Machine-learning estimates, not calculations

Formula	Functional	Interface separation energy [J m⁻²]
Hf3AlN(021)/TmMg(110) junction	surrogate r²SCAN+rVV10	2.8